Estimates, from a fitted model

# ML-estimated a lattice parameter [ångströms]; ML-estimated melting point [K]
TbCu0.8Ni0.2Si [P6/mmm] | 4.265 1606
CdCl2Cu3N6Te6Zr6 [R3c] | 6.36 1487
Nd3ZrSb5 [P63/mcm] | 9.26 1845
Sr3Ti3Ga2O12 [Ia-3d] | 10.50 1814
CsLaTi2O6 [Pm-3m] | 3.905 1917
V2CdC [P63/mmc] | 2.974 1890
Sr2Al3(AsO)2 [I4/mmm] | 4.066 1694
EuHo2S4 [I-43d] | 9.52 1936
Si2InN [P63/mmc] | 3.913 1280
HfMoF6 [R-3] | 7.72 1268
Rh7Nb3 [I-43m] | 5.960 1987
ZnZrN2 [Fm-3m] | 4.055 1940
Ti2Ni3 [P4/nmm] | 4.496 1439
SrGaSiF [P3m1] | 4.090 1222
CeNbIr [P-62m] | 7.18 1720
Mn0.24Pb0.55Bi2.15Te3.96O0.04 [R-3m] | 4.380 871
AuIn3Y [I4mm] | 4.692 1149
La2Si7Os12 [P-6] | 8.43 2331
Cs4Si23 [Pm-3n] | 9.77 1232
SiSbRh [P213] | 5.963 1467
Mn0.6Ca2.4AgN0.88 [Pm-3m] | 5.361 1126
AlPPd5 [P4/mmm] | 3.872 1530
Ir0.01Re0.99 [P63/mmc] | 2.766 3429
Ba(ZnN)2 [I4/mcm] | 4.744 1483
Nd2Mn3Ag9P7 [P-6] | 9.82 1260
W0.97Mo0.03B2 [P63/mmc] | 2.970 2574
Sm2(TeO3)3 [P63/m] | 9.04 1319
Sr3Ta2NiO9 [P-3m1] | 5.282 2399
YSnGe [I41md] | 4.416 1391
Ir0.5452Tm0.0348Rh0.36Se2 [Pa-3] | 7.34 1486
CsAgZnS2 [I4/mmm] | 5.220 1170
CrO7SbSm2 [Fd-3m] | 9.69 2211